# Output of a DFT surrogate for real and hypothetical materials

[ML-r2SCAN+U shifted to the HSE06 gap] Sr3CaFe4Ge8O24 (P-4m2): n at 589 nm = 1.89